| compound | symmetry | theory | cohesive energy per atom [eV per atom] |
|---|---|---|---|
| Ba₃Zn₂Ga₄ intermetallic | C2/m | ML-r²SCAN | 2.7 |